Neural-network predictions for possibly hypothetical materials:

Within ML-r2SCAN with HSE06's shift, amorphous Si87Cu9Y4 oxynitride with 45% N (remark: a learned potential made the glass; this method failed a lab check) is found to have a predicted Tauc gap of 4.36 eV.

Within ML-r2SCAN+rVV10, Tl4CdO5 (I4/mmm) is found to have a mean electron effective mass of 0.40 m_e.

an amorphous SiO2/HfO2 gate stack with 50% Ac–50% Sc oxide dipole layer was studied in ML-r²SCAN (remark: a learned potential made the glass; this method failed a lab check; the HfO2 is largely crystalline), where its threshold shift equals -0.413 V.

Within ML-r2SCAN+U, CaCV2O7 (C2) is found to have a hole mass of 6.2 m_e.